Estimated by a model fitted to DFT

monoclinic HfO2, nearest-neighbor pair of interstitial N and an Y_Hf substitution by estimated HSE06 => neutral complex dissociation energy 2.6 eV